Properties predicted by machine learning for real and hypothetical materials (not simulated directly).

| Compound | Theory | Remark | n-type Schottky barrier height [eV] |
|---|---|---|---|
| interface between Hf5Ga3 and CdS(0001) | ML-r²SCAN with HSE06 band edges | this method failed a lab check | -0.36 |
| interface between ZrMo2 and GaAs(001) | ML-r²SCAN with HSE06 band edges | this method failed a lab check | 0.49 |
| Ta5Si3 on AlN(000-1) | ML-r²SCAN with HSE06 band edges | this method failed a lab check | 2.42 |
| interface between Ti5Sn3 and O-terminated diamond(110) | ML-r²SCAN with HSE06 band edges | this method failed a lab check | 3.05 |
| interface between Y3Ge5 and CdZnTe2(001) | ML-r²SCAN with HSE06 band edges | this method failed a lab check | 0.40 |
| interface between Yb3Ge5 and Si(001) | ML-r²SCAN with HSE06 band edges | this method failed a lab check | 0.15 |
| interface between GdSi and AlGaN2(0001) | ML-r²SCAN with HSE06 band edges | this method failed a lab check; 4f levels left out | 0.75 |
| interface between Co2Si and 4H-SiC(000-1) | ML-r²SCAN with HSE06 band edges | this method failed a lab check | 1.38 |
| interface between Tb and ZnO(0001) | ML-r²SCAN with HSE06 band edges | this method failed a lab check; 4f levels left out | 0.09 |
| YRh on 6H-SiC(0001) | ML-r²SCAN with HSE06 band edges | this method failed a lab check | 1.10 |
| interface between V3Sb and 6H-SiC(000-1) | ML-r²SCAN with HSE06 band edges | this method failed a lab check | 1.19 |
| interface between YH2 and ZnO(10-10) | ML-r²SCAN with HSE06 band edges | this method failed a lab check | -0.21 |
| interface between Ti3Pd5 and H-terminated diamond(110) | ML-r²SCAN with HSE06 band edges | this method failed a lab check | 4.81 |
| interface between Rh2Si and AlGaN2(0001) | ML-r²SCAN with HSE06 band edges | this method failed a lab check | 1.99 |
| interface between Lu and GaN(000-1) | ML-r²SCAN with HSE06 band edges | this method failed a lab check | 0.29 |
| interface between HfNi2Si2 and InAlAs2(001) | ML-r²SCAN with HSE06 band edges | this method failed a lab check | 0.65 |
| Ni3Ge on BP(001) | ML-r²SCAN with HSE06 band edges | this method failed a lab check | 1.33 |
| interface between YIr2 and SiGe(110) | ML-r²SCAN with HSE06 band edges | this method failed a lab check | 0.65 |
| interface between CuGa2 and Si(001), with As segregation | ML-r²SCAN with HSE06 band edges | this method failed a lab check | 0.41 |
| interface between Co2P and N-terminated diamond(001) | ML-r²SCAN with HSE06 band edges | this method failed a lab check | 3.20 |
| interface between V2C and c-BN(001) | ML-r²SCAN with HSE06 band edges | this method failed a lab check | 3.04 |
| interface between NbGe2 and β-Ga2O3(001) | ML-r²SCAN with HSE06 band edges | this method failed a lab check | 0.57 |
| interface between HfNi2Si2 and Ga2AsP(001) | ML-r²SCAN with HSE06 band edges | this method failed a lab check | 1.11 |
| interface between La2Ni3 and InAs(001) | ML-r²SCAN with HSE06 band edges | this method failed a lab check | -0.69 |